Neural-network predictions for real and hypothetical materials.

film of Au3Cu on AlGaAs2(001)
functional: ML-r2SCAN with HSE06 band edges
remark: this method failed a lab check
n-type Schottky barrier height: 1.08 eV